Surrogate-model predictions

[ML-HSE06] 4H-silicon carbide (P63mc), defect pair of the N interstitial and Sr replacing C (remark: shallow levels aren't counted): transition level above valence band (-1/-2) = 2.77 eV
[ML-estimated HSE06] α-alumina (R-3c), defect pair of the K interstitial and Ca replacing Al (remark: shallow levels aren't counted): transition level above valence band (0/-2) = 7.97 eV
[ML-estimated HSE06] tetragonal rutile tin dioxide, defect pair of Si replacing Sn and Si replacing Sn (remark: shallow levels aren't counted): transition level above valence band (+2/+1) = 0.3 eV
[ML-HSE06] HfZrO4 (HZO) (Pc), defect pair of a missing Hf atom and Mg replacing Hf, alloy in an ordered configuration (remark: shallow levels aren't counted): transition level above valence band (-3/-4) = 2.1 eV
[estimated HSE06] Si (silicon), defect pair of the Ni interstitial and a substitutional Pd atom (remark: shallow levels aren't counted): transition level above valence band (0/-1) = 0.83 eV
[ML-HSE06] MgO (magnesium oxide), defect pair of the H interstitial and the Cu interstitial (remark: shallow levels aren't counted): transition level above valence band (0/-2) = 6.39 eV
[ML-HSE06] A-lanthanum oxide, defect pair of the Na interstitial and Al replacing La (remark: shallow levels aren't counted): transition level above valence band (+1/0) = 4.78 eV
[estimated HSE06] monoclinic zirconia (P21/c), defect pair of Sb replacing Zr and N replacing O (remark: shallow levels aren't counted): transition level above valence band (+6/+5) = 0.7 eV
[ML-HSE06] ZnSe (zinc selenide), defect pair of a missing Se atom and Nb replacing Zn (remark: shallow levels aren't counted): transition level above valence band (+1/0) = 1.65 eV
[surrogate HSE06] argutite (germanium dioxide), defect pair of the Cl interstitial and Mg replacing Ge (remark: shallow levels aren't counted): transition level above valence band (+1/0) = 0.69 eV
[ML-predicted HSE06] BN (F-43m), Fe on B's site next to Ge on B's site (remark: shallow levels aren't counted): transition level above valence band (0/-1) = 5.64 eV
[ML-predicted HSE06] cubic BAs (F-43m), Be on B's site next to Cd on B's site (remark: shallow levels aren't counted): transition level above valence band (0/-1) = 0.43 eV
[ML-predicted HSE06] α-quartz SiO2 (P3221), Hf on Si's site next to K on Si's site (remark: shallow levels aren't counted): transition level above valence band (-2/-3) = 4.1 eV
[ML-predicted HSE06] HfO2 (hafnium oxide) (Pca21), defect pair of Ni replacing Hf and Cu replacing Hf (remark: shallow levels aren't counted): transition level above valence band (+1/0) = 0.7 eV
[ML-estimated HSE06] β-silicon nitride, defect pair of a missing N atom and Y replacing Si (remark: shallow levels aren't counted): transition level above valence band (-1/-2) = 3.9 eV
[ML-estimated HSE06] bixbyite indium oxide (Ia-3), defect pair of S replacing O and Mo replacing In (remark: shallow levels aren't counted): transition level above valence band (+2/+1) = 2.11 eV
[surrogate HSE06] molybdenite (molybdenum disulfide) (P63/mmc), defect pair of O replacing S and C replacing Mo (remark: shallow levels aren't counted): transition level above valence band (0/-1) = 0.46 eV
[ML-HSE06] ZnTe (zinc telluride), defect pair of the H interstitial and S replacing Te (remark: shallow levels aren't counted): transition level above valence band (+1/-1) = 1.23 eV
[surrogate HSE06] wurtzite GaN (P63mc), Na on Ga's site next to Si on Ga's site (remark: shallow levels aren't counted): transition level above valence band (+1/0) = 0.25 eV
[surrogate HSE06] monoclinic gallium oxide, defect pair of I replacing O and Ge replacing Ga (remark: shallow levels aren't counted): transition level above valence band (+2/0) = 4.07 eV
[ML-estimated HSE06] GaP (gallium phosphide), defect pair of the Mn interstitial and the K interstitial (remark: shallow levels aren't counted): transition level above valence band (+2/+1) = 0.96 eV
[surrogate HSE06] AlN (aluminum nitride), defect pair of the Cr interstitial and Zr replacing Al (remark: shallow levels aren't counted): transition level above valence band (+3/+2) = 1.17 eV
[ML-HSE06] zinc-blende CdTe (F-43m), C on Te's site next to interstitial N (remark: shallow levels aren't counted): transition level above valence band (+1/0) = 0.28 eV
[estimated HSE06] zircon (ZrSiO4), defect pair of Li replacing Zr and C replacing Zr (remark: shallow levels aren't counted): transition level above valence band (+1/0) = 0.64 eV
[ML-predicted HSE06] GaAs (gallium arsenide), defect pair of the Li interstitial and Fe replacing Ga (remark: shallow levels aren't counted): transition level above valence band (+1/0) = 0.13 eV
[ML-estimated HSE06] rhombohedral perovskite lanthanum aluminate, defect pair of Zr replacing La and Fe replacing Al (remark: shallow levels aren't counted): transition level above valence band (+3/+2) = 0.32 eV
[ML-estimated HSE06] InP (indium phosphide), defect pair of Ga replacing P and Ca replacing In (remark: shallow levels aren't counted): transition level above valence band (0/-1) = 1 eV
[ML-estimated HSE06] InGaZnO4 (IGZO) (P2/m), defect pair of a missing In atom and Ta replacing In, alloy in an ordered configuration (remark: shallow levels aren't counted): transition level above valence band (0/-1) = 1.02 eV
[surrogate HSE06] Ge (germanium), defect pair of the N interstitial and a substitutional Bi atom (remark: shallow levels aren't counted): transition level above valence band (+1/0) = 0.15 eV
[ML-estimated HSE06] tungstenite (tungsten disulfide) (P63/mmc), defect pair of Li replacing W and As replacing S (remark: shallow levels aren't counted): transition level above valence band (-2/-3) = 1.39 eV
[surrogate HSE06] zinc-blende AlAs (F-43m), Cd on Al's site next to a vacancy of As (remark: shallow levels aren't counted): transition level above valence band (-1/-2) = 1.8 eV
[surrogate HSE06] 2H-tungsten diselenide (P63/mmc), defect pair of the Cu interstitial and Cl replacing Se (remark: shallow levels aren't counted): transition level above valence band (+2/+1) = 0.82 eV